Machine-learning estimates for real and hypothetical materials (not calculations).

Task: estimate the ML-HSE06 + spin-orbit coupling result for the In0.9375Al0.0625As0.5P0.5/In0.25Al0.6875Ga0.0625As0.875P0.125 heterojunction, pseudomorphic on Si0.25Ge0.75(001) (remark: this method failed a lab check).
Answer: valence band discontinuity ΔE_v (positive if higher in In0.9375Al0.0625As0.5P0.5) 0.33 eV

Q: What does ML-HSE06 + spin-orbit coupling give for the In0.75Ga0.25As0.9375P0.0625/Ga0.125In0.875Sb heterojunction, pseudomorphic on InP(001) (remark: this method failed a lab check)?
A: The valence band discontinuity ΔE_v (positive if higher in In0.75Ga0.25As0.9375P0.0625) is -1.09 eV.

Task: estimate the ML-HSE06 + spin-orbit coupling result for the Ga0.625In0.375N/Mg0.0625Cd0.125Zn0.8125O heterojunction, pseudomorphic on ZnO(10−10) (remark: this method failed a lab check).
Answer: valence band discontinuity ΔE_v (positive if higher in In0.375Ga0.625N) 0.23 eV

Task: estimate the ML-HSE06 + spin-orbit coupling result for the Ga0.4375In0.5625As/In0.25Al0.75As0.1875Sb0.8125 heterojunction, pseudomorphic on AlSb(001) (remark: this method failed a lab check).
Answer: valence band discontinuity ΔE_v (positive if higher in In0.5625Ga0.4375As) 0.00 eV

Task: estimate the ML-HSE06 + spin-orbit coupling result for the ZnTe0.875S0.125/Al0.1875In0.8125As heterojunction, pseudomorphic on InP(001) (remark: this method failed a lab check).
Answer: valence band discontinuity ΔE_v (positive if higher in ZnS0.125Te0.875) -0.01 eV

Q: What does ML-HSE06 + spin-orbit coupling give for the InAs/Ga0.75In0.25Sb heterojunction, pseudomorphic on InP(001) (remark: this method failed a lab check)?
A: The valence band discontinuity ΔE_v (positive if higher in InAs) is -0.80 eV.

Q: What does ML-HSE06 + spin-orbit coupling give for the Al0.8125In0.1875N/Ga0.875In0.125N heterojunction, pseudomorphic on AlN(0001) (remark: this method failed a lab check)?
A: The valence band discontinuity ΔE_v (positive if higher in In0.1875Al0.8125N) is -0.51 eV.

Task: estimate the ML-HSE06 + spin-orbit coupling result for the Ge0.5625Si0.4375/Ge0.8125Si0.1875 heterojunction, pseudomorphic on Si(110) (remark: this method failed a lab check).
Answer: valence band discontinuity ΔE_v (positive if higher in Si0.4375Ge0.5625) -0.26 eV

Q: What does ML-HSE06 + spin-orbit coupling give for the InSb0.375P0.625/InAs heterojunction, pseudomorphic on InSb(110) (remark: this method failed a lab check)?
A: The valence band discontinuity ΔE_v (positive if higher in InP0.625Sb0.375) is 0.09 eV.

Q: What does ML-HSE06 + spin-orbit coupling give for In0.25Ga0.75As/In0.9375Al0.0625As0.6875P0.3125 on InP(001) (remark: this method failed a lab check)?
A: The valence band discontinuity ΔE_v (positive if higher in In0.25Ga0.75As) is 0.16 eV.

Task: estimate the ML-HSE06 + spin-orbit coupling result for the In0.625Ga0.375As0.375P0.625/Ga0.9375Al0.0625As heterojunction, pseudomorphic on GaAs0.4375P0.5625(001) (remark: this method failed a lab check).
Answer: valence band discontinuity ΔE_v (positive if higher in In0.625Ga0.375As0.375P0.625) -0.11 eV

Task: estimate the ML-HSE06 + spin-orbit coupling result for Ge/Si0.96875Ge0.03125 on Si0.78125Ge0.21875(001) (remark: this method failed a lab check).
Answer: valence band discontinuity ΔE_v (positive if higher in Ge) 0.93 eV

Q: What does ML-HSE06 + spin-orbit coupling give for InAs/AlAs0.3125P0.0625Sb0.625 on InAs(001) (remark: this method failed a lab check)?
A: The valence band discontinuity ΔE_v (positive if higher in InAs) is -0.07 eV.

Q: What does ML-HSE06 + spin-orbit coupling give for the Al0.5625In0.4375As/Cd0.4375Zn0.5625S heterojunction, pseudomorphic on InP(001) (remark: this method failed a lab check)?
A: The valence band discontinuity ΔE_v (positive if higher in In0.4375Al0.5625As) is 0.96 eV.

Task: estimate the ML-HSE06 + spin-orbit coupling result for In0.125Al0.5Ga0.375As/In0.5625Al0.3125Ga0.125As on InP(001) (remark: this method failed a lab check).
Answer: valence band discontinuity ΔE_v (positive if higher in In0.125Al0.5Ga0.375As) 0.02 eV

Task: estimate the ML-HSE06 + spin-orbit coupling result for the Ga0.1875Al0.8125N/Zn0.9375Mg0.0625O heterojunction, pseudomorphic on GaN(10−10) (remark: this method failed a lab check).
Answer: valence band discontinuity ΔE_v (positive if higher in Al0.8125Ga0.1875N) -0.47 eV

Q: What does ML-HSE06 + spin-orbit coupling give for InAs/Al0.875Ga0.125As0.3125Sb0.6875 on AlAs0.75Sb0.25(001) (remark: this method failed a lab check)?
A: The valence band discontinuity ΔE_v (positive if higher in InAs) is -0.13 eV.

Task: estimate the ML-HSE06 + spin-orbit coupling result for the GaSb0.9375As0.0625/MgTe0.625S0.375 heterojunction, pseudomorphic on InAs(110) (remark: this method failed a lab check).
Answer: valence band discontinuity ΔE_v (positive if higher in GaAs0.0625Sb0.9375) 1.67 eV

Task: estimate the ML-HSE06 + spin-orbit coupling result for the Al0.75In0.25N/Ga0.25Al0.75N heterojunction, pseudomorphic on GaN(0001) (remark: this method failed a lab check).
Answer: valence band discontinuity ΔE_v (positive if higher in In0.25Al0.75N) 0.24 eV

Q: What does ML-HSE06 + spin-orbit coupling give for the GaAs/GaP0.6875As0.3125 heterojunction, pseudomorphic on ZnSe0.8125Te0.1875(001) (remark: this method failed a lab check)?
A: The valence band discontinuity ΔE_v (positive if higher in GaAs) is 0.16 eV.

Q: What does ML-HSE06 + spin-orbit coupling give for the Ga0.375In0.625As/AlAs heterojunction, pseudomorphic on InP(001) (remark: this method failed a lab check)?
A: The valence band discontinuity ΔE_v (positive if higher in In0.625Ga0.375As) is 0.42 eV.

Q: What does ML-HSE06 + spin-orbit coupling give for the Cd0.5Mg0.5S0.6875Te0.3125/Al0.125In0.875As heterojunction, pseudomorphic on InP(001) (remark: this method failed a lab check)?
A: The valence band discontinuity ΔE_v (positive if higher in Cd0.5Mg0.5S0.6875Te0.3125) is -0.76 eV.

Task: estimate the ML-HSE06 + spin-orbit coupling result for the GaAs/Ga0.1875Al0.8125Sb heterojunction, pseudomorphic on In0.5Al0.5As(001) (remark: this method failed a lab check).
Answer: valence band discontinuity ΔE_v (positive if higher in GaAs) -0.35 eV

Task: estimate the ML-HSE06 + spin-orbit coupling result for the AlP/Ge heterojunction, pseudomorphic on Si0.25Ge0.75(001) (remark: this method failed a lab check).
Answer: valence band discontinuity ΔE_v (positive if higher in AlP) -1.55 eV

Task: estimate the ML-HSE06 + spin-orbit coupling result for the AlSb/AlSb0.8125As0.1875 heterojunction, pseudomorphic on In0.875Al0.125As(001) (remark: this method failed a lab check).
Answer: valence band discontinuity ΔE_v (positive if higher in AlSb) 0.15 eV

Task: estimate the ML-HSE06 + spin-orbit coupling result for In0.5Al0.5As0.9375Sb0.0625/In0.3125Al0.6875As0.5Sb0.5 on InP(001) (remark: this method failed a lab check).
Answer: valence band discontinuity ΔE_v (positive if higher in In0.5Al0.5As0.9375Sb0.0625) -0.41 eV

Task: estimate the ML-HSE06 + spin-orbit coupling result for the InP0.625As0.375/ZnSe heterojunction, pseudomorphic on AlAs(110) (remark: this method failed a lab check).
Answer: valence band discontinuity ΔE_v (positive if higher in InAs0.375P0.625) 0.99 eV

Q: What does ML-HSE06 + spin-orbit coupling give for the Ge0.34375Si0.65625/GaP0.375As0.625 heterojunction, pseudomorphic on In0.5625Al0.4375P(001) (remark: this method failed a lab check)?
A: The valence band discontinuity ΔE_v (positive if higher in Si0.65625Ge0.34375) is 0.20 eV.

Task: estimate the ML-HSE06 + spin-orbit coupling result for the GaAs/MgSe0.5S0.5 heterojunction, pseudomorphic on InP(001) (remark: this method failed a lab check).
Answer: valence band discontinuity ΔE_v (positive if higher in GaAs) 2.12 eV

Q: What does ML-HSE06 + spin-orbit coupling give for AlP/Hg0.375Zn0.625S on Ge(001) (remark: this method failed a lab check)?
A: The valence band discontinuity ΔE_v (positive if higher in AlP) is 0.29 eV.

Task: estimate the ML-HSE06 + spin-orbit coupling result for the In0.3125Al0.6875As0.5625P0.4375/Ga0.8125Al0.1875As heterojunction, pseudomorphic on AlAs(001) (remark: this method failed a lab check).
Answer: valence band discontinuity ΔE_v (positive if higher in In0.3125Al0.6875As0.5625P0.4375) -0.42 eV

Q: What does ML-HSE06 + spin-orbit coupling give for the MgSe0.5625S0.4375/CdTe0.8125S0.1875 heterojunction, pseudomorphic on CdTe(001) (remark: this method failed a lab check)?
A: The valence band discontinuity ΔE_v (positive if higher in MgS0.4375Se0.5625) is -1.16 eV.